Estimates for ideal, clean interfaces

{"compound": "CuRhO2(01-12) on a Mg3NF3(100) substrate", "method": "ML-predicted r2SCAN+rVV10", "interface separation energy [J m⁻²]": 1.78}
{"compound": "P213 CoSi(110) on P4/mmm PdHg(101)", "method": "ML-predicted r2SCAN+rVV10", "interface separation energy [J m⁻²]": 2.3}
{"compound": "Cr3Si(111) on a Ti2GaC(0001) substrate", "method": "ML-predicted r2SCAN+rVV10", "interface separation energy [J m⁻²]": 5.1}
{"compound": "P63/mmc Ti2GaN(0001) on P63/mmc Co(10-10)", "method": "ML-predicted r2SCAN+rVV10", "interface separation energy [J m⁻²]": 5.39}
{"compound": "Pm-3m TbMg(100) on P6/mmm VB2(10-12)", "method": "ML-predicted r2SCAN+rVV10", "interface separation energy [J m⁻²]": 3.6}
{"compound": "HfC(100) on a NaInSe2(11-20) substrate", "method": "ML-predicted r2SCAN+rVV10", "remark": "this method failed a lab check: work of separation", "interface separation energy [J m⁻²]": 0.67}
{"compound": "Ti5Al2C3(0001) on a Ta2Ni(211) substrate", "method": "ML-predicted r2SCAN+rVV10", "interface separation energy [J m⁻²]": 4.65}
{"compound": "P-3m1 SrMg2Bi2(10-11) on Pnma SnSe(100)", "method": "ML-predicted r2SCAN+rVV10", "interface separation energy [J m⁻²]": 0.47}
{"compound": "HfH2(112) on a ZrTe2(0001) substrate", "method": "ML-predicted r2SCAN+rVV10", "interface separation energy [J m⁻²]": 1.09}
{"compound": "Pm-3n Nb3Sn(110) on Fm-3m HfB12(110)", "method": "ML-predicted r2SCAN+rVV10", "interface separation energy [J m⁻²]": 5.89}
{"compound": "ZrMo2(100) on a CaWO4(001) substrate", "method": "ML-predicted r2SCAN+rVV10", "remark": "this method failed a lab check: work of separation", "interface separation energy [J m⁻²]": 2.23}
{"compound": "NbRu(101) on a ZrNi3(0001) substrate", "method": "ML-predicted r2SCAN+rVV10", "interface separation energy [J m⁻²]": 4.57}
{"compound": "MgAl2O4(100) on a Sc2Se3(001) substrate", "method": "ML-predicted r2SCAN+rVV10", "interface separation energy [J m⁻²]": 1.54}
{"compound": "Fm-3m Au(111) on Fd-3m YNi2(110)", "method": "ML-predicted r2SCAN+rVV10", "interface separation energy [J m⁻²]": 3.28}
{"compound": "BAs(100) on a RbCl(110) substrate", "method": "ML-predicted r2SCAN+rVV10", "interface separation energy [J m⁻²]": 0.31}
{"compound": "LaTe(100) on a Li2CN2(101) substrate", "method": "ML-predicted r2SCAN+rVV10", "remark": "this method failed a lab check: work of separation", "interface separation energy [J m⁻²]": 0.6}
{"compound": "MgPd(111) on a NiSb2(010) substrate", "method": "ML-predicted r2SCAN+rVV10", "interface separation energy [J m⁻²]": 2.14}
{"compound": "P63/mmc K3Sb(10-10) on Fm-3m Cs2GeF6(111)", "method": "ML-predicted r2SCAN+rVV10", "interface separation energy [J m⁻²]": 0.34}
{"compound": "diamond-type C(001)–Mg(0001) interface", "method": "ML-predicted r2SCAN+rVV10", "remark": "this method failed its lab check", "work of interfacial separation per unit area [J m⁻²]": 2.37}
{"compound": "Sn(100) on a K3P(0001) substrate", "method": "ML-predicted r2SCAN+rVV10", "remark": "this method failed a lab check: work of separation", "interface separation energy [J m⁻²]": 0.47}
{"compound": "Bi2Te2S(0001) on a Se(10-10) substrate", "method": "ML-predicted r2SCAN+rVV10", "interface separation energy [J m⁻²]": 0.22}
{"compound": "Cmc21 Ge2ON2(100) on Cm ScAl3N4(010) [wurtzite (11-20)]", "method": "ML-predicted r2SCAN+rVV10", "interface separation energy [J m⁻²]": 3.12}
{"compound": "α-silicon nitride-type Si3N4(10−10)–CuAu(101) interface", "method": "ML-predicted r2SCAN+rVV10", "remark": "this method failed its lab check", "work of interfacial separation per unit area [J m⁻²]": 1.88}
{"compound": "P4/mbm V3B2(100) on Pm-3m RbGeI3(100)", "method": "ML-predicted r2SCAN+rVV10", "remark": "this method failed a lab check: work of separation", "interface separation energy [J m⁻²]": 2.04}
{"compound": "P6/mmm BaAg5(0001) on Fm-3m Pd(111)", "method": "ML-predicted r2SCAN+rVV10", "interface separation energy [J m⁻²]": 3}
{"compound": "Ta5B6(111) on a Ti3AlN(100) substrate", "method": "ML-predicted r2SCAN+rVV10", "interface separation energy [J m⁻²]": 3.47}
{"compound": "hexagonal NbN(10-10) on a TiB(001) substrate", "method": "ML-predicted r2SCAN+rVV10", "interface separation energy [J m⁻²]": 3.09}
{"compound": "C2/c NdNbO4(010) on P42/nmc HfO2(101)", "method": "ML-predicted r2SCAN+rVV10", "interface separation energy [J m⁻²]": 1.57}
{"compound": "PdGa(110) on a PtSb(10-11) substrate", "method": "ML-predicted r2SCAN+rVV10", "interface separation energy [J m⁻²]": 2.46}
{"compound": "Mo(100) on a GdScO3(001) substrate", "method": "ML-predicted r2SCAN+rVV10", "remark": "this method failed a lab check: work of separation", "interface separation energy [J m⁻²]": 2.59}
{"compound": "Hf5Ge3(0001) on a RuB2(100) substrate", "method": "ML-predicted r2SCAN+rVV10", "interface separation energy [J m⁻²]": 3.98}
{"compound": "P-3m1 Zr5Te6(10-11) on R-3c Al2O3(01-12)", "method": "ML-predicted r2SCAN+rVV10", "remark": "this method failed a lab check: work of separation", "interface separation energy [J m⁻²]": 0.64}